Estimated by a model fitted to DFT

estimated HSE06 gives P_Si-As_Ge in zinc-blende SiGe (alloy in an ordered configuration) an Eb for (As_Ge–P_Si)[0] formed from As_Ge[+1] + P_Si[+1] + 2 e⁻ (> 0 is attractive) of 0.44 eV.
surrogate HSE06 predicts that S_N-Mn_Al in 2H-aluminum nitride has an Eb for (Mn_Al–S_N)[+2] formed from Mn_Al[+1] + S_N[+1] (> 0 is attractive) of -0.17 eV.
ML-predicted HSE06 predicts that Hᵢ-P_Zn in InGaZnO₄ (IGZO) (P2/m, #10) (alloy in an ordered configuration) has an Eb for (P_Zn–Hᵢ)[+2] formed from P_Zn[+1] + Hᵢ[+1] (> 0 is attractive) of 0.19 eV.
surrogate HSE06 gives Sb_Si-C_Hf in HfSiO₄ (hafnium silicate) (I4₁/amd, #141) an Eb for (C_Hf–Sb_Si)[+2] formed from C_Hf[+1] + Sb_Si[+1] (> 0 is attractive) of 0.66 eV.
ML-predicted HSE06 gives Clᵢ-Cᵢ in diamond cubic silicon (Fd-3m, #227) an Eb for (Cᵢ–Clᵢ)[0] formed from Cᵢ[−1] + Clᵢ[+1] (> 0 is attractive) of 2.15 eV.
surrogate HSE06 predicts that Fᵢ-B_C in diamond (carbon) has an Eb for Fermi energy at mid-gap (> 0 is attractive) of -1.4 eV.
estimated HSE06 gives Kᵢ-C_Al in alpha-aluminum oxide an Eb for (C_Al–Kᵢ)[−1] formed from C_Al[−2] + Kᵢ[+1] (> 0 is attractive) of 2.17 eV.
ML-predicted HSE06 gives Sn_Ga-Cd_Ga in beta-gallium(III) oxide (C2/m, #12) an Eb for (Cd_Ga–Sn_Ga)[0] formed from Cd_Ga[−1] + Sn_Ga[+1] (> 0 is attractive) of 0.45 eV.
estimated HSE06 predicts that Sn_Ga-Hf_Ga in wurtzite gallium nitride has an Eb for (Hf_Ga–Sn_Ga)[0] formed from Hf_Ga[+1] + Sn_Ga[+1] + 2 e⁻ (> 0 is attractive) of -0.31 eV.
ML-predicted HSE06 predicts that In_Zn-Cd_Zn in wurtzite zinc oxide (P6₃mc, #186) has an Eb for (Cd_Zn–In_Zn)[+1] formed from Cd_Zn[0] + In_Zn[+1] (> 0 is attractive) of 0.04 eV.
ML-HSE06 predicts that Feᵢ-Zr_Hf in m-hafnia has an Eb for Fermi energy at the conduction band edge (> 0 is attractive) of 0.18 eV.
surrogate HSE06 predicts that Sn_Ti-Nb_Ti in anatase titanium dioxide has an Eb for Fermi level at the host's own trapped hole's level (> 0 is attractive) of -0.02 eV.